Machine-learning estimates for known or invented materials:

Ag2Ga2SSe3 (C2, monoclinic), Si-for-Ga substitution, optimal growth conditions for forming the defect
functional: ML-r²SCAN with HSE06 band edges
remark: further charges may be stable
defect formation enthalpy with the Fermi energy at midgap: 0.49 eV

V2O5 (Pmmn), C on O's site, in the growth that favours it most
functional: ML-r²SCAN+rVV10 with HSE06 band edges
remark: further charges may be stable
defect formation enthalpy with the Fermi energy at midgap: 2.88 eV

BaCaTe2 (P-4m2, tetragonal), Ag-for-Ba substitution
functional: an ML model of the study of a defect (r²SCAN+rVV10, against HSE06's band edges)
remark: further charges may be stable
E_f(defect) at EF = (EV + EC)/2 for the most favorable chemical potentials: 1.00 eV

Ag2BeSiS4 (I-4), Li on Be's site, in the growth that favours it most
functional: ML-r²SCAN with HSE06 band edges
remark: further charges may be stable
defect formation enthalpy with the Fermi energy at midgap: -0.34 eV

Cd2GeP4Sn (I-4, tetragonal), Al-for-Sn substitution, optimal growth conditions for forming the defect
functional: ML-r²SCAN with HSE06 band edges
remark: further charges may be stable
defect formation enthalpy with the Fermi energy at midgap: 0.21 eV

BiPSr2Zn (P2_1/m, monoclinic), O-for-P substitution, optimal growth conditions for forming the defect
functional: ML-r²SCAN+rVV10 with HSE06 band edges
remark: further charges may be stable
defect formation enthalpy with the Fermi energy at midgap: 1.54 eV

AlBa2O6Ta (P-3m1, trigonal), H interstitial defect
functional: an ML model of the study of a defect (r²SCAN, against HSE06's band edges, with one trapped carrier's self-interaction removed)
remark: further charges may be stable
E_f(defect) at EF = (EV + EC)/2 for the most favorable chemical potentials: 0.94 eV

B2BaHfO6 (R-3c, rhombohedral), La-for-Ba substitution, optimal growth conditions for forming the defect
functional: ML-r²SCAN with HSE06 band edges
remark: further charges may be stable
defect formation enthalpy with the Fermi energy at midgap: -0.11 eV

Li3MoNaO5 (P-1, triclinic), Pm-for-Na substitution, optimal growth conditions for forming the defect
functional: ML-r²SCAN with HSE06 band edges
remark: further charges may be stable
defect formation enthalpy with the Fermi energy at midgap: -1.04 eV

Sb10Se9Te6 (P-3c1, trigonal), Se-on-Sb antisite, optimal growth conditions for forming the defect
functional: ML-r²SCAN with HSE06 band edges
remark: further charges may be stable
defect formation enthalpy with the Fermi energy at midgap: 0.88 eV

As2S3 (P-1, triclinic), Al-for-As substitution, optimal growth conditions for forming the defect
functional: ML-r²SCAN+rVV10 with HSE06 band edges
remark: further charges may be stable
defect formation enthalpy with the Fermi energy at midgap: 1.62 eV

OZn (Fm-3m, cubic), H interstitial defect
functional: an ML model of the study of a defect (r²SCAN, against HSE06's band edges)
remark: further charges may be stable
E_f(defect) at EF = (EV + EC)/2 for the most favorable chemical potentials: 0.83 eV